Estimates for ideal, clean interfaces

Crystal & Theory & Remark & Work of separation [J/m²] \\
\hline
film of hexagonal Ru(10$\bar{1}$0) on δ-ZnCl$_{2}$(100) & ML-r2SCAN+rVV10 & this method failed a lab check: work of separation & 1.3 \\
film of hexagonal Tm(0001) on orthorhombic FeP$_{2}$(010) & ML-r2SCAN+rVV10 & this method failed a lab check: work of separation & 3.66 \\
film of tetragonal AgYTe$_{2}$(001) on rhombohedral AlF$_{3}$(01$\bar{1}$2) & ML-r2SCAN+rVV10 & - & 0.92 \\
film of hexagonal Sc$_{5}$Si$_{3}$(0001) on trigonal Ni$_{2}$In$_{3}$(0001) & ML-r2SCAN+rVV10 & - & 2.93 \\
film of cubic TiC(100) on A15 Cr$_{3}$Si(100) & ML-r2SCAN+rVV10 & - & 4.07 \\
Im-3m W(111) on C2/m As2Te3(001) & ML-r2SCAN+rVV10 & this method failed a lab check: work of separation & 3.36 \\
film of NaCl-type HoS(100) on cubic AuZn(100) & ML-r2SCAN+rVV10 & - & 1.74 \\
film of tetragonal Ta$_{2}$B(001) on fcc Pt(110) & ML-r2SCAN+rVV10 & - & 5.93 \\
Ni(111) bonded to Zr-terminated SrZrO$_{3}$(101) (orthorhombic perovskite structure) & ML-r2SCAN+rVV10 & this method failed a lab check: a work of adhesion's change between two substrates & 1.6 \\
film of fluorite-type PrH$_{2}$(110) on perovskite NdRhO$_{3}$(100) & ML-r2SCAN+rVV10 & this method failed a lab check: work of separation & 3.19 \\
P4/mmm PdHg(101) on P42/mnm MgF2(100) & ML-r2SCAN+rVV10 & this method failed a lab check: work of separation & 0.29 \\
film of tetragonal TaO$_{2}$(110) on hexagonal NbAu$_{2}$(10$\bar{1}$0) & ML-r2SCAN+rVV10 & - & 3.08 \\
film of L12 HfIr$_{3}$(111) on hexagonal GaS(0001) & ML-r2SCAN+rVV10 & this method failed a lab check: work of separation & 1.21 \\
film of chalcopyrite AgGaTe$_{2}$(101) on orthorhombic BaZnF$_{4}$(110) & ML-r2SCAN+rVV10 & - & 0.46 \\
Bi(0001) on MgSiN2(100) (β-NaFeO2 structure) & ML-r2SCAN+rVV10 & this method failed its lab check & 0.63 \\
film of cubic BaMoO$_{3}$(111) on β-K$_{2}$SO$_{4}$(100) & ML-r2SCAN+rVV10 & this method failed a lab check: work of separation & 0.86 \\
P63/mmc MnSb(10-11) on Fm-3m LaSe(100) & ML-r2SCAN+rVV10 & - & 1.65 \\
Mg(0001) bonded to ZnWO$_{4}$(010) (wolframite structure) & ML-r2SCAN+rVV10 & this method failed a lab check: a work of adhesion's change between two substrates & 1.09 \\
Pm-3m NdZn(111) on Cmce Ga(100) & ML-r2SCAN+rVV10 & - & 2.23 \\
film of trigonal Co$_{2}$AlSi$_{2}$(0001) on cubic CeO$_{2}$(111) & ML-r2SCAN+rVV10 & this method failed a lab check: work of separation & 2.45 \\
film of orthorhombic LaYO$_{3}$(001) on tetragonal MgSiAs$_{2}$(001) & ML-r2SCAN+rVV10 & - & 1.38 \\
film of hexagonal LaZn$_{5}$(10$\bar{1}$0) on tetragonal AlInP$_{2}$(112) [zincblende (110)] & ML-r2SCAN+rVV10 & this method failed a lab check: work of separation & 2.09 \\
film of γ′-Cu$_{3}$Al(100) on hexagonal Ru(10$\bar{1}$0) & ML-r2SCAN+rVV10 & - & 4.54 \\
film of B2 HoMg(100) on tetragonal Hf$_{3}$Ge(100) & ML-r2SCAN+rVV10 & - & 2.89 \\
film of orthorhombic Pd$_{3}$Te$_{2}$(010) on cubic LaPt$_{2}$(100) & ML-r2SCAN+rVV10 & - & 3.09 \\
film of β′-TaRu(101) on tetragonal AgLaOS(001) & ML-r2SCAN+rVV10 & this method failed a lab check: work of separation & 2.28 \\
film of α-Ti$_{3}$SiC$_{2}$(0001) on AlB2-type ThNi$_{2}$(0001) & ML-r2SCAN+rVV10 & - & 5.17 \\
film of monoclinic Ag$_{2}$SiS$_{3}$(10$\bar{1}$) on cubic BP(111)B & ML-r2SCAN+rVV10 & - & 0.92 \\
film of orthorhombic BaBr$_{2}$(100) on cubic Ca$_{3}$BiN(100) & ML-r2SCAN+rVV10 & - & 0.87 \\
film of orthorhombic CrSBr(001) on trigonal HfS$_{2}$(0001) & ML-r2SCAN+rVV10 & - & 0.19 \\
film of cubic HoTl(100) on tetragonal SnO(001) & ML-r2SCAN+rVV10 & this method failed a lab check: work of separation & 1.64 \\
Pmmn Cu3Sn(001) on P63mc InN(11-20) & ML-r2SCAN+rVV10 & this method failed a lab check: work of separation & 1.47 \\